Learned estimates of DFT results (not first-principles results).

Calculations on a dilute Ag solute in Hf [P63/mmc] with ML-r2SCAN yield a dissolution energy from the elemental solute of 0.4 eV.

Calculations on gallium dissolved at low concentration in copper [Fm-3m, cubic] with ML-r2SCAN yield a dissolution energy from the elemental solute of -0.4 eV.

With ML-r2SCAN+rVV10, we obtain for a dilute Ba solute in Sb [R-3m] a dissolution energy from the elemental solute of -1.1 eV.

Calculations on a dilute Se solute in Sc [P63/mmc] with ML-r2SCAN yield a dissolution energy from the elemental solute of -2.0 eV.